Machine-learning estimates for known or invented materials (not calculations)

With ML-HSE06, we obtain for Ba<sub>7</sub>Na<sub>7</sub>MgP<sub>11</sub> (Pma2) an estimated band gap of 1.2 eV. With ML-HSE06, we obtain for Cs<sub>7</sub>Na<sub>7</sub>Si<sub>2</sub>As<sub>18</sub>Pt<sub>8</sub> (Imm2) an estimated band gap of 1.1 eV. With ML-GW (G0W0 from r2SCAN), we obtain for calcium orthovanadate (P2<sub>1</sub>/c) an estimated band gap of 6.2 eV. Calculations on Be5Zr2N6 (Cm) with ML-HSE06 yield an estimated band gap of 2.8 eV. Calculations on Co13Ni2 (P-1) with ML-HSE06 yield an estimated band gap of 0.0 eV. Calculations on TeCr15Si8O56 (R3) with ML-HSE06 yield an estimated band gap of 2.3 eV. With ML-HSE06, we obtain for Cu<sub>3</sub>Mn<sub>5</sub>NiO<sub>9</sub> (P-1) an estimated band gap of 1.7 eV. With ML-HSE06, we obtain for TlKRe<sub>2</sub>O<sub>8</sub> (C2/m) an estimated band gap of 4.9 eV. With ML-HSE06, we obtain for Zn<sub>3</sub>AsP (P2<sub>1</sub>/m) an estimated band gap of 0.6 eV. Calculations on NaLiBiSbSe4 (P-1) with ML-HSE06 yield an estimated band gap of 1.4 eV. Calculations on Mn<sub>2</sub>Ir<sub>3</sub>O<sub>8</sub> (P4<sub>3</sub>32) with ML-HSE06 yield an estimated band gap of 1.5 eV. With ML-DD-r2SCANH with spin-orbit coupling, we obtain for Na<sub>2</sub>Al<sub>2</sub>OSe<sub>3</sub> (P-1) an estimated band gap of 4.8 eV. Calculations on GaAl<sub>3</sub>Sb<sub>4</sub> (Pmn2<sub>1</sub>) with ML-HSE06 yield an estimated band gap of 1.3 eV. Calculations on Cr<sub>3</sub>Mo<sub>2</sub>O<sub>12</sub> (Cm) with ML-HSE06 yield an estimated band gap of 1.9 eV. With ML-HSE06, we obtain for Ca7V4O17 (R-3m) an estimated band gap of 4.6 eV. Calculations on Sr<sub>5</sub>Ta<sub>4</sub>O<sub>15</sub> (P-3m1) with ML-DD-RSH-CAM with spin-orbit coupling yield an estimated band gap of 5.8 eV. With ML-HSE06, we obtain for ZrPt<sub>2</sub>Rh<sub>4</sub>As<sub>4</sub> (Pm) an estimated band gap of 0.0 eV. Calculations on K<sub>3</sub>Sc<sub>3</sub>PuS<sub>8</sub> (Pmmn) with ML-HSE06 yield an estimated band gap of 1.9 eV. Calculations on ZnPt<sub>2</sub>AuO<sub>6</sub> (Cmmm) with ML-HSE06 yield an estimated band gap of 0.5 eV. With ML-QSGW, we obtain for CsTiCdAg<sub>4</sub>Se<sub>6</sub> (I-42m) an estimated band gap of 0.1 eV. Calculations on Li<sub>2</sub>CdCu<sub>3</sub>Si<sub>4</sub>Pb<sub>6</sub>Se<sub>16</sub> (C222<sub>1</sub>) with ML-DD-RSH-CAM with spin-orbit coupling yield an estimated band gap of 1.4 eV. Calculations on BaTeS<sub>3</sub> (Cc) with ML-HSE06 yield an estimated band gap of 2.2 eV. With ML-HSE06, we obtain for Na<sub>2</sub>NbTaO<sub>6</sub> (R3) an estimated band gap of 4.8 eV. With ML-HSE06, we obtain for Mg<sub>10</sub>(CN<sub>2</sub>)<sub>9</sub>BrCl (P3m1) an estimated band gap of 4.2 eV.